Estimates, from a fitted model

Columns: ML-estimated hardness H [GPa]; ML-estimated bulk modulus K [GPa]; ML-estimated melting point [K]; ML-estimated room-temperature thermal conductivity [W/(m K)]; ML-estimated thermal expansion coefficient [×10⁻⁶ K⁻¹]
Mg₀.₃₅Al₀.₆₅B₂: 17.6 170 1800 118 8.5
Ag₈SiO₆: 2.26 80 1100 1.07 13.3
EuRh₃: 2.40 150 1700 18.4 11.2
Ca₂YSbO₆: 7.9 150 2400 3.43 8.9
RuAl₆: 5.5 110 1300 17.2 13.9
Ce₄Ga₂P₅: 5.2 80 1700 2.02 11.5
Cu₃S₂: 1.08 90 1100 2.74 16.4
BaH18O10 (P4/ncc): 1.20 24 450 1.57 26.0
Zn₁₁Ru₂: 4.42 110 1100 16.5 15.1
CaCd2O4: 5.1 120 1400 2.79 13.2
GaSbO: 4.40 45 1100 9.2 13.5
NbGe3: 6.5 130 1500 18.3 11.3
CeGe₄.₉₅Si₀.₀₅Pd₃ (Pnma, no. 62): 5.3 110 1200 9.7 13.8
Ni3Mg4: 5.0 80 1100 41.5 16.5
Ce₄Mn₁.₂Fe₀.₈Al₀.₉₄Si₄: 6.4 78 1500 1.76 12.5
Al0.2Ga2.8Ni2: 9.5 140 1200 60 13.3
TaHfTi: 3.07 120 2000 15.9 6.7
MnBe₃HO₇: 6.3 57 990 5.4 13.4
Rb₃FeF₆: 1.59 36 1000 1.50 22.8
La₂CuPd₁₂: 3.41 140 1700 32.6 11.9
CrCuAgPt: 2.62 150 1300 27.8 13.6
Cr₂NC: 18.7 290 2000 22.3 9.4
La₀.₉Ho₂.₁NbO₇: 8.3 130 2300 0.89 9.4
Fe₆Cl₇: 1.44 29 840 2.16 20.7
P₀.₈As₀.₂O₂: 5.0 28 710 2.41 19.4
Sb0.6Ni0.4: 4.70 110 1200 36.5 12.8
Ti₀.₉Nb₀.₁C: 31.1 250 3100 35.3 8.1
Ni₀.₄Mn₀.₀₈Sc₀.₃₂Cr₀.₂: 6.3 130 1400 7.7 12.2
Ta0.8V0.2C: 34.5 330 3500 25.8 7.5
ZrAl₄Te₄C₆: 5.3 47 1400 4.45 9.6
Bi₂YbZn₂: 1.70 46 1000 1.92 15.4
InAg: 0.97 68 670 68 24.0